Surrogate-model predictions

L12 ThRh₃(111)/cubic Laves phase MgCu₂(111)
functional: ML-r2SCAN+rVV10
W_sep: 3.58 J/m2

bcc chromium(100)/trigonal thulium oxysulfide (011̄1)
functional: ML-r2SCAN+rVV10
remark: this method failed a lab check: work of separation
W_sep: 1.94 J/m2

hexagonal Hf₅Ge₃(101̄0)/tetragonal strontium orthotitanate (001)
functional: ML-r2SCAN+rVV10
remark: this method failed a lab check: work of separation
W_sep: 1.99 J/m2

cubic lithium bromide (100)/rhombohedral perovskite praseodymium aluminate (011̄2)
functional: ML-r2SCAN+rVV10
W_sep: 0.77 J/m2

hexagonal niobium disilicide (101̄1)/hexagonal vanadium aluminum carbide (0001)
functional: ML-r2SCAN+rVV10
W_sep: 4.65 J/m2

P6/mmm NbAu2(10-11) on I4/mcm Zr2Si(001)
functional: ML-r2SCAN+rVV10
W_sep: 3.72 J/m2

Pm-3m NbIr3(100) on P63/mmc Ti3AlC2(0001)
functional: ML-r2SCAN+rVV10
W_sep: 6.41 J/m2

Imm2 Cu2GeTe3(101) on Fm-3m Ni(111)
functional: ML-r2SCAN+rVV10
W_sep: 2.06 J/m2

P63/mmc Re(0001) on I4/mmm KAgO(101)
functional: ML-r2SCAN+rVV10
remark: this method failed a lab check: work of separation
W_sep: 1.55 J/m2

tetragonal titanium aluminide (101)/cubic aluminum arsenide (110)
functional: ML-r2SCAN+rVV10
remark: this method failed a lab check: work of separation
W_sep: 1.86 J/m2

orthorhombic MgTe₂O₅(001)/orthorhombic silver(III) oxide (010)
functional: ML-r2SCAN+rVV10
W_sep: 1.79 J/m2

hexagonal KSnAs(101̄0)/orthorhombic barium zinc oxysulfide (010)
functional: ML-r2SCAN+rVV10
W_sep: 0.46 J/m2

cubic PtAl(100)/β-Mn-type Mo₃Al₂C(100)
functional: ML-r2SCAN+rVV10
W_sep: 3.33 J/m2

Al(001) on Ti-ended Ti5Si3(0001) (Mn5Si3 structure)
functional: ML-r2SCAN+rVV10
remark: this method has passed no lab check, and failed one on pairs that react
W_sep: 3.05 J/m2

R-3c Zr3O(10-11) on Pmmn TaNi3(010)
functional: ML-r2SCAN+rVV10
W_sep: 4.48 J/m2

face-centered cubic aluminum(110)/hexagonal YCu₅(101̄0)
functional: ML-r2SCAN+rVV10
W_sep: 2.54 J/m2

cubic YPd₃(111)/orthorhombic chromium monoboride (010)
functional: ML-r2SCAN+rVV10
W_sep: 3.2 J/m2

Pnma Pt3Ge2(100) on Fm-3m SnTe(111)
functional: ML-r2SCAN+rVV10
remark: this method failed a lab check: work of separation
W_sep: 1.34 J/m2

gold(111)/hafnium monosilicide (210) stack
functional: ML-r2SCAN+rVV10
remark: this method has passed no lab check, and failed one on pairs that react
W_sep: 2.65 J/m2

β-DyH₂(111)/tetragonal Ca₂ZnN₂(110)
functional: ML-r2SCAN+rVV10
remark: this method failed a lab check: work of separation
W_sep: 1.11 J/m2

rhombohedral AgScO₂(011̄2)/rhombohedral MgAl₂Se₄(0001)
functional: ML-r2SCAN+rVV10
W_sep: 0.39 J/m2

Cmcm ScGe(001) on Pnma LaBO3(101)
functional: ML-r2SCAN+rVV10
remark: this method failed a lab check: work of separation
W_sep: 1.13 J/m2

cubic YMg(110)/Cu3Au-type HfIr₃(110)
functional: ML-r2SCAN+rVV10
W_sep: 4.7 J/m2

cubic SiGe(110)/tetragonal praseodymium oxychloride (001)
functional: ML-r2SCAN+rVV10
W_sep: 0.31 J/m2